Approximate values from a learned model for possibly hypothetical materials (not calculations)

According to ML-r2SCAN+U, CuNi3(ScO4)4 (Pm) has a μ0M of 0.061 T. At the ML-HSE level, Mn12Ge11HfO36 (P1, No. 1) shows a μ0M of 0.015 T.